ML estimates (not first-principles results):

[ML-r2SCAN+rVV10 with HSE06 band edges] Cd3ZnSe4 [P-43m], Pr-for-Zn substitution (remark: further charges may be stable; 4f levels left out): ε(+/0) − E_v = 1.69 eV
[ML-DD-RSH-CAM] GaB3N4 [Pmn2_1], N-on-Ga antisite defect (remark: further charges may be stable): ε(+/0) − E_v = 2.37 eV